Ba2AgMoAsO4 [C2/m, monoclinic], 300 K
functional: ML-r2SCAN+rVV10
κL (isotopically pure): 1.64 W m⁻¹ K⁻¹

Zn3Ga2N4 (0001) surface [P63/mmc, hexagonal]
functional: ML-r2SCAN
IP: 4.24 eV

film of Pt3Ni on HfSiO4, interfacial oxygen 7 nm⁻²
functional: ML-r2SCAN
remark: a learned potential made the glass; this method failed a lab check
effective work function of the metal on the dielectric: 6.41 eV

K5Cd3F12 [P-62m]
functional: ML-HSE06
predicted band gap: 0.00 eV

Cs3OI [P63/mmc]
functional: ML-HSE06
ε∞: 3.18

Na2BaCrO5 [Cmce]
functional: ML-HSE06
predicted band gap: 2.94 eV

FeGa3 (iron trigallide) [P42/mnm, tetragonal], Sb_Ga center, under the most favorable growth conditions for the defect
functional: ML-r2SCAN with HSE06 band edges
remark: further charges may be stable
defect formation energy at mid-gap: 0.77 eV

ScP3O9 (scandium metaphosphate) [Cc, monoclinic]
functional: ML-r2SCAN
hole mass: 8.3 m_0

Ho(SeO3)Cl [Pnma, orthorhombic]
functional: ML-r2SCAN
CBM effective mass: 3.8 m_0

amorphous Ag20As13Se67
functional: ML-r2SCAN
remark: a learned potential made the glass
static dielectric constant ε0: 18.6

BaNd2NiO5 [Immm, orthorhombic]
functional: ML-r2SCAN+U
CBM effective mass: 0.79 m_0

AuGa2/InAlP2(110) stack
functional: ML-r2SCAN
interfacial energy σ: 0.63 J m⁻²